K2MnSnBr6 in R-3, No. 148, (11-20) face, from the bulk band edges; ML-HSE06; E_vac − E_VBM 6.05 eV
Ag3InHfO5 in Cm, (010) surface, from the bulk band edges; ML-r2SCAN; E_vac − E_VBM 5.38 eV